# Predictions of a model fitted to DFT for known or invented materials (not simulated directly)

orthorhombic Al4YLa [Pmma, orthorhombic], (001) slab
functional: ML-r²SCAN
surface energy: 1.08 J/m2

orthorhombic Hf2ScN3 [Immm, orthorhombic]
functional: ML-r²SCAN, quasi-harmonic to first order
mean linear thermal expansion at 300 K by r2SCAN: 6.5 10⁻⁶/K

monoclinic AlGa2AsS3 [Cm, monoclinic]
functional: ML-r²SCAN
mean lattice thermal conductivity with one isotope of each element at 300 K by the Boltzmann equation in r2SCAN: 14.1 W/(m K)

tetragonal In2Y4N [I4/mmm, tetragonal]
functional: ML-GGA-PBEsol
shear modulus: 34.2 GPa

amorphous La59Si41 oxynitride with 12% N
functional: ML-r²SCAN
remark: a learned potential made the glass
formation energy: -3.19 eV/atom

monoclinic W3Se10 [C2, monoclinic], selenium self-interstitial, defect formation energy minimized over growth conditions
functional: ML-r²SCAN+rVV10 with HSE06 band edges
remark: further charges may be stable
formation energy with Fermi level in mid gap: 1.33 eV

orthorhombic GaBaRbSe4 [Ama2, orthorhombic]
functional: ML-r²SCAN+rVV10
estimated band gap: 1.76 eV

tetragonal Bi2In9Mg [P4/mmm, tetragonal]
functional: ML-r²SCAN
bulk modulus: 41.0 GPa

Al(111)/M′-fergusonite-structured YTaO4(010) interface
functional: ML-r²SCAN+rVV10
remark: this method failed a lab check
work of separation: 0.63 J/m²

monoclinic Pt4SrCu5 [C2/m, monoclinic]
functional: ML-r²SCAN
formation energy: -0.32 eV/atom

Ba2SrWO6 [Pmn21]
functional: ML-r²SCAN
electronic permittivity: 4.02

HfSi2/BAs(110)
functional: ML-r²SCAN
interface energy: 0.90 J/m²

Hf3O2N [Immm]
functional: ML-GGA-PBEsol
estimated band gap: 0.00 eV

Ti(0001) on SrHfO3(001) (orthorhombic perovskite structure)
functional: ML-r²SCAN+rVV10
remark: this method failed a lab check
work of separation: 2.42 J/m²

triclinic Cu4MnYSr2CsS7 [P-1, triclinic], (101) slab
functional: ML-r²SCAN
surface energy: 0.47 J/m2

non-crystalline 51.6Y2O3-41.3SiO2-7.1Al2O3 (mol%)
functional: ML-r²SCAN
remark: a learned potential made the glass
static dielectric constant: 13.7

tetragonal TiAl3Gd4O12 [P4/mmm, tetragonal]
functional: ML-r²SCAN
shear modulus: 120 GPa

Sn(100)/Al-terminated 211 MAX-structured Ti2AlN(0001) interface
functional: ML-r²SCAN+rVV10
remark: this method failed a lab check
work of separation: 1.53 J/m²

trigonal ZrRbFrF6 [P-31c, trigonal]
functional: ML-r²SCAN
mean electron effective mass: 0.60 m_e

Li5MoO5 [C2/m]
functional: ML-r²SCAN+U
mean electron effective mass: 1.65 m_e

P4mm PbTiO3(210) on Pm-3m LiMgF3(100)
functional: ML-r²SCAN+rVV10
remark: this method failed a lab check
work of separation: 1.15 J/m²

monoclinic In3PTe3 [Cc, monoclinic]
functional: ML-HSE
estimated band gap: 0.85 eV

trigonal TaHfBiO6 [P-31c, trigonal], 300 K
functional: ML-r²SCAN
isotopically pure lattice thermal conductivity: 2.09 W/(m K)

BaSrMg2Al5Cu9 [P1]
functional: ML-r²SCAN
phonon-limited resistivity at 300 K: 22.5 μΩ cm

Na11AgAl4F24 [R-3]
functional: ML-r²SCAN
remark: without LO-TO splitting
highest zone-center phonon frequency: 643 cm-1

tetragonal Ga2SiSe [I-42d, tetragonal], gallium-site magnesium, defect formation energy minimized over growth conditions
functional: ML-r²SCAN with HSE06 band edges
remark: further charges may be stable
formation energy with Fermi level in mid gap: 1.68 eV

Nb(110) on BP(110) (zinc blende structure)
functional: ML-r²SCAN+rVV10
remark: this method failed a lab check
work of separation: 3.58 J/m²

monoclinic Mo3Cs2O10 [C2/c, monoclinic]
functional: ML-r²SCAN
remark: without LO-TO splitting
highest zone-center phonon frequency: 977 cm-1

monoclinic K3Li3B4W2O15 [C2/m, monoclinic]
functional: ML-r²SCAN
electronic permittivity by r2SCAN: 2.85

Re(0001)/PtS2 monolayer contact
functional: ML-r²SCAN+rVV10
unrelaxed work of separation: 1.95 J/m²

Ni(111)/GeS monolayer contact
functional: ML-r²SCAN+rVV10
unrelaxed work of separation: 2.14 J/m²

NbSe2/GaSe monolayer contact
functional: ML-r²SCAN+rVV10 with HSE06 band edges
remark: this method failed a lab check
electron barrier: 2.16 eV